ML-r²SCAN gives neutral V$_{\mathrm{Si}}$ in ordered Hf$_{3.5}$Ti$_{0.5}$SiO$_{10}$ (I-42m) (Si-rich) a defect formation energy of 13.11 eV.

ML-r²SCAN predicts that Y$_{6}$NiLi (Pmc2$_{1}$) has a ħω_p of 1.42 eV.

ML-r²SCAN predicts that Mo$_{90}$B$_{8}$Ni$_{2}$ glass (remark: a learned potential made the glass) has a mass per unit volume of 9.67 g/cc.

an ML model of the study of a defect (r2SCAN+rVV10, against HSE06's band edges) predicts that H$_{\mathrm{i}}$ in ordered Mg$_{0.75}$Hg$_{0.25}$Te (P-43m) (remark: further charges may be stable) has a mid-gap defect formation energy in the most favourable chemical-potential limit of 1.66 eV.

ML-r²SCAN predicts that V$_{4}$ZnGaN$_{2}$ (P-6m2) has an intrinsic resistivity at 300 K of 48 uOhm cm.

ML-r²SCAN gives amorphous 91Al$_{2}$O$_{3}$–9La$_{2}$O$_{3}$ (mol%) (remark: a learned potential made the glass) a static relative permittivity of 10.1.

ML-r2SCAN+U gives ordered Sr$_{0.5}$Ca$_{1.5}$MnO$_{4}$ (P-3m1) an estimated energy band gap of 2.29 eV.

ML-r²SCAN gives Ni$_{3}$Ge/ZnO(10-10) an interfacial energy of 1.54 J/m2.

ML-r2SCAN with HSE06 band edges predicts that ScAg4 on Ge(110) (remark: this method failed a lab check) has a φ$_{Bn}$ of 0.43 eV.

ML-r²SCAN predicts that the (100) face of Ge$_{11}$CN$_{16}$ (Pm) has a surface energy per unit area of 1.30 J/m2.

ML-r²SCAN predicts that La$_{4}$Y$_{3}$CuO$_{12}$ (P2$_{1}$/m) has an effective mass (holes) of 3.7 m_0.

ML-r2SCAN with HSE06's shift gives amorphous 48.6HfO$_{2}$–35.8ZrO$_{2}$–15.6Nb$_{2}$O$_{5}$ (mol%) (remark: a learned potential made the glass; this method failed a lab check) an estimated E$_{Tauc}$ of 4.40 eV.

ML-r²SCAN predicts that In2ReGe (Pmc21) has a compression modulus of 102 GPa.

ML-r2SCAN+rVV10 with HSE06 band edges predicts that Ru(0001) on CaMoO4(112) (scheelite structure) has a φ$_{Bn}$ of 0.81 eV.

ML-r2SCAN+rVV10 gives amorphous 21.9Al$_{2}$O$_{3}$–42.6BaO–28.4SrO–7.1Y$_{2}$O$_{3}$ (mol%) (remark: a learned potential made the glass) a formation energy of -3.24 eV/atom.

ML-r2SCAN+rVV10 gives the Al-terminated LiAlO$_{2}$(101) (γ-LiAlO2 structure)–Rh(001) interface (remark: this method failed a lab check) a work of separation (WoS) of 1.82 J/m2.

ML-r²SCAN predicts that a film of crystalline V$_{3}$TaN$_{4}$ on a-HfSiO$_{4}$ (remark: a learned potential made the glass) has an ideal work of separation with unrelaxed surfaces of 1.12 J/m2.

ML-r²SCAN gives Ga$_{2}$Hf$_{2}$Pt$_{3}$ (P4bm) a compression modulus of 174 GPa.

ML-r²SCAN gives the (001) face of Ba$_{6}$Ta$_{7}$N$_{14}$ (P-1) a vacuum work function of 2.26 eV.

an ML model of a dielectric-dependent hybrid + spin-orbit coupling gives the K$_{0.5}$Na$_{0.5}$Ta$_{0.75}$Nb$_{0.25}$O$_{3}$/NaTaO$_{3}$ interface, strained to K$_{0.5}$Na$_{0.5}$Nb$_{0.5}$Sb$_{0.5}$O$_{3}$ (001) (remark: this method failed a lab check) a conduction band lineup (NaTaO$_{3}$ measured from K$_{0.5}$Na$_{0.5}$Ta$_{0.75}$Nb$_{0.25}$O$_{3}$) of 0.49 eV.

ML-r2SCAN+rVV10 gives the (111) surface of La6CuW2O13Cl5 (P-1) an ionization potential (IP) of 4.73 eV.

ML-r2SCAN+rVV10 predicts that the Ga–Te exchange defect in Ga$_{2}$TeS$_{2}$ (P31m) (charge: 0) has a defect formation energy E$_{form}$ of a closely spaced antisite pair of 3.78 eV.

ML-HSE06 + spin-orbit coupling predicts that the AlAsSb (68.75% Sb)/AlAsSb (93.75% Sb) interface, strained to In$_{0.125}$Al$_{0.875}$Sb (001) (remark: this method failed a lab check) has a valence band lineup (AlAs$_{0.3125}$Sb$_{0.6875}$ measured from AlAs$_{0.0625}$Sb$_{0.9375}$) of -0.02 eV.

ML-HSE06 gives aluminium metaborate (AlB$_{3}$O$_{6}$) (P6$_{3}$/mmc) an estimated energy band gap of 6.88 eV.